Estimated by a model fitted to DFT

According to ML-predicted HSE06, the nearest-neighbour pair of one Mn atom in place of a host Zr atom and C substituting for Zr in monoclinic ZrO2 (remark: shallow levels aren't counted) has a transition level above valence band (+4/+3) of 0.08 eV. At the ML-HSE06 level, Be at a Hf site paired with an O atom at an interstitial site in monoclinic HfO2 (P21/c) shows a binding energy (positive if they attract) (between neutral defects) of 1.93 eV. According to surrogate HSE06, a nearest-neighbor pair of Se at an O site and substitutional Na on the In sublattice in bixbyite In2O3 has a stabilization energy of the pair in Na_In(0) + Se_O(+2) → Na_In–Se_O(+2) of 4.07 eV. At the ML-estimated HSE06 level, a complex of a La atom occupying an Al site and Sb at an Al site in wurtzite AlN (remark: shallow levels aren't counted) shows a ε(0/-1) measured down from the conduction band edge of 0.36 eV. According to ML-estimated HSE06, an interstitial N atom in the first coordination shell of an extra Fe atom between lattice sites in 4H-SiC has a binding energy with the Fermi level at mid-gap of 1.58 eV. At the ML-predicted HSE06 level, Si on the In sublattice adjacent to Nb on the Ga sublattice in CuAu-type InGaAs2 (an ordered alloy) shows a charge-conserving binding energy for Nb_Ga(0) + Si_In(+1) → Nb_Ga–Si_In(+1) of 0.07 eV. According to ML-HSE06, the Co_i-H_i complex in SiGe, ordered as zinc blende (the real alloy is random) (remark: shallow levels aren't counted) has a (+2/0) level measured from the valence band maximum of 0.03 eV. According to estimated r2SCAN, Fe in interstitial configuration in the +2 charge state in C (Fd-3m) (diamond-cubic) has a migration energy of 1.96 eV. According to ML-HSE06, a complex of Ge replacing an Y atom and interstitial C in cubic Y2O3 (Ia-3) has a defect-pair binding energy for Ge_Y(+1) + C_i(-1) → Ge_Y–C_i(0) of 1.86 eV. At the estimated HSE06 level, a complex of sodium at a hafnium site and a Sc_Hf substitution in HfZrO4 (Pc) (an ordered alloy) (remark: shallow levels aren't counted) shows a transition level above valence band (-2/-4) of 1.85 eV. At the estimated HSE06 level, W on Zr's site next to interstitial O in zircon, ZrSiO4 (remark: shallow levels aren't counted) shows a E(+2/0) − E_VBM of 2.01 eV. At the estimated HSE06 level, the 1NN complex of substitutional Br on the N site with one Al atom in place of a host Ga atom in wurtzite GaN shows a binding energy (positive if they attract) (between neutral defects) of 0.13 eV.